Machine-learning estimates, not calculations

With estimated HSE06, we obtain for Cu substituting for Ga and interstitial N on neighbouring sites in zinc-blende GaAs a pair binding energy at total charge 0 of 0.86 eV. Calculations on Sr substituting for Al next to a H_i interstitial in zinc-blende AlAs with surrogate HSE06 (remark: shallow levels aren't counted) yield a transition level above valence band (+2/+1) of 0.01 eV. With ML-estimated HSE06, we obtain for W substituting for Al next to a Cr_i interstitial in theta-Al2O3 (remark: shallow levels aren't counted) a +2/+1 thermodynamic level (from VBM) of 3.45 eV. With ML-predicted r2SCAN, we obtain for Te on Ge moving with a neighbouring V_Ge, q = 0 in Ge (Fd-3m) (diamond-cubic) a migration barrier of 1.25 eV. Calculations on the first-neighbour pair formed by a vacancy left by a missing Si atom and Y at a site normally held by Si in beta-Si3N4 with estimated HSE06 (remark: shallow levels aren't counted) yield a ε(-2/-3) − E_V of 2.55 eV. Calculations on interstitial Sn atoms carrying total charge 0 in YOF (rhombohedral) with surrogate r2SCAN yield a hopping barrier for long-range diffusion of 1.49 eV. With estimated HSE06, we obtain for Sc on Mo's site next to Ti on Mo's site in 2H-MoS2 (remark: shallow levels aren't counted) a -1/-2 thermodynamic level (from VBM) of 0.5 eV. With ML-predicted HSE06, we obtain for Ca on Sn's site next to interstitial vanadium (V, which isn't a vacancy) in rutile SnO2 (P42/mnm) a binding energy (positive if they attract) (Fermi level at the valence band's top) of 1.21 eV. Calculations on Ba substituting for Al next to a N_i interstitial in 2H-AlN with ML-HSE06 yield a binding energy (positive if they attract) (Fermi level at the conduction band's bottom) of -0.7 eV. With estimated HSE06, we obtain for a complex of Ba on the W site and Ca substituting for W in 2H-WS2 (P63/mmc) (remark: shallow levels aren't counted) a transition level above valence band (0/-1) of 0.78 eV. Calculations on a F atom at an interstitial site beside Hf at a Zn site in zinc-blende ZnTe with ML-estimated HSE06 yield a binding energy for E_F pinned at the conduction band's bottom of 0.29 eV. Calculations on Na on Zn's site next to P on O's site in wurtzite ZnO (P63mc) with ML-predicted HSE06 yield a binding energy (positive if they attract) (Na_Zn(-1) + P_O(0) → Na_Zn–P_O(-1)) of 0.09 eV. With ML-estimated HSE06, we obtain for Ba on Ge's site next to interstitial Cu in α-quartz GeO2 (remark: shallow levels aren't counted) a 0/-1 level, VBM-referenced of 2.63 eV. With ML-predicted HSE06, we obtain for a complex of a F atom occupying a N site and substitutional S on the N sublattice in wurtzite GaN an association energy for F_N(+2) + S_N(+1) → F_N–S_N(+3) of -0.79 eV. Calculations on a vacant P site as a nearest neighbour of the Ca_In substitutional defect in zinc-blende InP (F-43m) with ML-estimated HSE06 yield a binding energy evaluated at the valence band's top of 1.17 eV. With surrogate HSE06, we obtain for one Y atom in place of a host Cu atom and a single Li interstitial on neighbouring sites in cuprite Cu2O a reaction energy gain for Y_Cu(0) + Li_i(+1) → Y_Cu–Li_i(+1) of 0.26 eV. With estimated HSE06, we obtain for a complex of Ag in place of one Si atom and B at a Si site in alpha-quartz SiO2 (remark: shallow levels aren't counted) an energy of the +1/0 transition below the conduction band bottom of 7.31 eV. Calculations on indium on the magnesium site paired with interstitial carbon in MgO (Fm-3m) with estimated HSE06 yield a binding energy of the 0 complex of 0.74 eV. Calculations on the 1NN complex of the Hf-on-Y substitution with the P_Y substitutional defect in bixbyite Y2O3 with surrogate HSE06 (remark: shallow levels aren't counted) yield a ε(-2/-3) above the valence band maximum of 5.22 eV. With ML-HSE06, we obtain for Ga on the Zn site beside Cd at a Ga site in InGaZnO4 (P2/m) (an ordered alloy) a binding energy for all-neutral constituents of 2.81 eV. With estimated HSE06, we obtain for the B_C-Se_Si pair in 4H-SiC (remark: shallow levels aren't counted) a +1/0 ionization level above the VBM of 2.58 eV. Calculations on the I_N-Mg_B pair in cubic BN with estimated HSE06 (remark: shallow levels aren't counted) yield a distance of the +2/+1 level below the conduction band of 5.66 eV. Calculations on C-site Mn with an adjacent C vacancy in TaC (rock-salt) with ML-r2SCAN yield a long-range migration barrier of 4.15 eV. Calculations on a complex of a B atom occupying a Si site and interstitial Cu in hafnon (HfSiO4) with surrogate HSE06 yield a binding energy at E_F = the valence band's top of 0.61 eV.